Machine-learning estimates, not calculations

formula  system  theory  migration barrier [eV]
zinc-blende BN  platinum hopping between interstitial positions, q=+2  ML-estimated DFT (r2SCAN)  2.47